Every entry in this file is a machine-learned estimate of what the listed functional would return, not a calculated or measured result. Some random noise has been added.

Note on Mg on a host lattice site at the Sc5Si3 (Mn5Si3 type)/SiGe(001) interface (remark: an idealized interface): interfacial dopant segregation energy with surrogate r2SCAN is -2.1 eV.
The predicted solute segregation energy (energy with the dopant at its preferred interface site less that with it in the semiconductor) for an interface between Ir2Si and Si(110) containing In occupying one Si site (remark: an idealized interface), using surrogate r2SCAN, is -1.1 eV.
For reference, the surrogate r2SCAN segregation energy for a substitutional Al atom placed at the ZrMo2-on-Si(110) interface (remark: an idealized interface) is -1.92 eV.
Surrogate r2SCAN | interstitial C located at the Si(111)/Pd (fcc) boundary (remark: an idealized interface) | interface segregation energy | -1.4 eV
Here the solute segregation energy (energy with the dopant at its preferred interface site less that with it in the semiconductor) for Ge on the Si sublattice placed at the Au3Zn-on-Si(111) interface (remark: an idealized interface) is given by surrogate r2SCAN as -0.2 eV.
What does surrogate r2SCAN give for the segregation energy (best interface site versus semiconductor bulk, negative values favour pile-up) of substitutional Ga at the interface between WSi2 (MoSi2 type) and Ge(110) (remark: an idealized interface)? -0.6 eV.
Using surrogate r2SCAN, we find that the interfacial dopant segregation energy for a single F interstitial at the Pd (fcc)/SiGe(110) interface (remark: an idealized interface) is -1.1 eV.
As for a single Fe interstitial where amorphous TiZrO4 meets Ge(001) (remark: an idealized interface; a learned potential made the glass), the interfacial segregation energy with surrogate r2SCAN comes out at -1.38 eV.
According to surrogate r2SCAN, the segregation energy (final minus initial energy as the dopant leaves the semiconductor interior for the best interface site) for the C_i defect at the interface between FeB4 and Si(110) (remark: an idealized interface) equals -1.39 eV.
For the TiNi3 (relaxed from COD 1010452)/Si(111) heterointerface hosting Sn at a site normally held by Si (remark: an idealized interface), surrogate r2SCAN gives the segregation energy per dopant atom as about -0.4 eV.
When a substitutional N atom in the interfacial region of Rh2Ge (Co2Si type)/SiGe(001) (remark: an idealized interface) is treated with surrogate r2SCAN, the bulk-to-interface transfer energy (dopant energy at the best interface site minus that in the semiconductor) is -1.8 eV.
Within the surrogate r2SCAN approximation, the solute segregation energy (energy with the dopant at its preferred interface site less that with it in the semiconductor) for an extra vanadium atom between lattice sites in the interfacial region of ErSi/Ge(001) (remark: an idealized interface) takes the value -2.4 eV.
In this work, the segregation energy (negative when the best interface site is more stable than a site inside the semiconductor) for substitutional Bi at the junction of amorphous Ga2O3 and Si3Ge(001) (remark: an idealized interface; a learned potential made the glass) at the surrogate r2SCAN level is -0.9 eV.
Surrogate r2SCAN | a single Li interstitial at the interface that Si(111) forms with Re (hcp) (remark: an idealized interface) | segregation energy | -0.35 eV
Note that the surrogate r2SCAN segregation energy (energy change on moving the dopant from inside the semiconductor to its most stable interface site) for the Al_i defect at an interface site in the Mg (hcp)/Si(111) stack (remark: an idealized interface) is -1.6 eV.
Our surrogate r2SCAN estimate of the segregation energy (minimum dopant energy over interface sites minus its energy within the semiconductor) for the Sn/SiGe(110) interface with the Be-on-Si substitution (remark: an idealized interface) is -0.5 eV.
For an interstitial Mo atom at the boundary between Si(110) and a film of WGe2 (remark: an idealized interface), the segregation energy (dopant energy at the best interface site minus that inside the semiconductor) at the surrogate r2SCAN level of theory is -2.1 eV.
